Surrogate-model predictions

estimated r2SCAN+rVV10 predicts that Ca(100) [Fm-3m]/K2PtS2(001) [Immm] (remark: this method failed a lab check: work of separation) has a W_sep of 0.54 J/m2.